Estimated by a model fitted to DFT

Within estimated r²SCAN+rVV10, Cmcm FeAl₆(001)/Pm3̄m TiTc(111) is found to have a separation work of 4.8 J m-2.
Pm-3n Mo3Si(111) on P63/mmc Ti3Al(0001) was studied in estimated r²SCAN+rVV10, where its separation work equals 4.2 J m-2.